Output of a DFT surrogate for real and hypothetical materials (not calculations)

Sb₉Se₁₂Si₇₉ glass by ML-DFT-HSE06 (remark: a learned potential made the glass) → estimated band gap (tail states excluded) 1.86 eV
amorphous As11Ge12Se55Te22 by ML-r2SCAN+D3 (remark: a learned potential made the glass) → estimated band gap (tail states excluded) 1.44 eV
SiMgYOxNy glass (Si:Mg:Y = 81:13:6, O:N = 61:39) by ML-DFT-r2SCAN (remark: a learned potential made the glass) → estimated band gap (tail states included) 3.48 eV
Al₀.₅₆Si₀.₃₂Ti₀.₁₂O₁.₇₂ glass by ML-DFT-r2SCAN (remark: a learned potential made the glass) → estimated band gap (tail states included) 3.14 eV
amorphous Sb82Mg9Al9 oxynitride with 19% N by ML-DFT-HSE06 (remark: a learned potential made the glass) → estimated band gap (tail states included) 2.89 eV
SiTaLaOxNy glass (Si:Ta:La = 49:39:12, O:N = 64:36) by ML-DFT-r2SCAN (remark: a learned potential made the glass) → estimated band gap (tail states included) 2.59 eV
Ge₁₁S₇₉Sb₁₀ glass by ML-r2SCAN+D3 (remark: a learned potential made the glass) → estimated band gap (tail states excluded) 2.02 eV
Si₀.₄Sr₀.₂₂Y₀.₂La₀.₁₈O₁.₅₉ glass by ML-DFT-r2SCAN (remark: a learned potential made the glass) → estimated band gap (tail states included) 4.38 eV
amorphous Te18Ge30Si7S45 by ML-DFT-HSE06 (remark: a learned potential made the glass) → estimated band gap (tail states excluded) 2.05 eV
SiTaOxNy glass (Si:Ta = 98:2, O:N = 80:20) by ML-DFT-HSE06 (remark: a learned potential made the glass) → estimated band gap (tail states included) 4.37 eV
amorphous Rh87La13 oxynitride with 29% N by ML-DFT-r2SCAN (remark: a learned potential made the glass) → estimated band gap (tail states included) 2.16 eV
As₁₁Ge₅₁Se₃₈ glass by ML-r2SCAN+D3 (remark: a learned potential made the glass) → estimated band gap (tail states excluded) 1.31 eV